Q: What does ML-r²SCAN+rVV10 give for trigonal Sn2Pb2Tl2Pd6Cs3 (P-3m1, no. 164)?
A: The plasma frequency is 3.46 eV.